Neural-network predictions for materials that may not exist (not first-principles results).

* monoclinic Sb2AsS2 (C2/m), N-on-S substitution, in the growth that favours it most: ML-r2SCAN+rVV10 with HSE06 band edges (remark: further charges may be stable) defect formation energy at mid-gap 1.99 eV
* orthorhombic titanium lead oxide TiPb3O8 (Immm), Pb interstitial, in the growth that favours it most: ML-r2SCAN with HSE06 band edges (remark: further charges may be stable) defect formation energy at mid-gap 0.47 eV
* GaAlN2 (P3m1), F on N's site: an ML model of the study of a defect (r2SCAN, against HSE06's band edges) (remark: further charges may be stable) defect formation energy at mid-gap under the most favorable growth conditions 2.15 eV
* tetragonal silver gallium sulfide AgGaS2 (I-42d), Se-on-S substitution, in the growth that favours it most: ML-r2SCAN with HSE06 band edges (remark: further charges may be stable) defect formation energy at mid-gap 0.08 eV
* cubic ordered ZnSe0.875S0.125 (F-43m), Sb-on-Se substitution: an ML model of the study of a defect (r2SCAN, against HSE06's band edges, with one trapped carrier's self-interaction removed) (remark: further charges may be stable) defect formation energy at mid-gap under the most favorable growth conditions 1.12 eV
* orthorhombic ordered Cd0.5Zn0.5S (Pna2_1), Li interstitial, in the growth that favours it most: ML-r2SCAN with HSE06 band edges (remark: further charges may be stable) defect formation energy at mid-gap 0.09 eV
* α-GaGeTe, N-on-Te substitution, in the growth that favours it most: ML-r2SCAN+rVV10 with HSE06 band edges (remark: further charges may be stable) defect formation energy at mid-gap 1.71 eV
* PrErAg2Se4 (Cmm2), Ba on Er's site, in the growth that favours it most: ML-r2SCAN with HSE06 band edges (remark: further charges may be stable) defect formation energy at mid-gap 0.49 eV
* tetragonal magnesium mercury cadmium selenide Mg2HgCdSe4 (I-42m), antisite Mg on the Cd sublattice, in the growth that favours it most: ML-r2SCAN+rVV10 with HSE06 band edges (remark: further charges may be stable) defect formation energy at mid-gap -0.03 eV
* monoclinic BaP2O6 (C2/c), Ni interstitial, in the growth that favours it most: ML-r2SCAN with HSE06 band edges (remark: further charges may be stable) defect formation energy at mid-gap 2.49 eV
* orthorhombic ZnInBO4 (Cmcm), antisite In on the B sublattice, in the growth that favours it most: ML-r2SCAN with HSE06 band edges (remark: further charges may be stable) defect formation energy at mid-gap 2.09 eV
* monoclinic bismuth telluride Bi2Te3 (C2/m), vacancy on the Te sublattice, in the growth that favours it most: ML-r2SCAN+rVV10 with HSE06 band edges (remark: further charges may be stable) defect formation energy at mid-gap 0.89 eV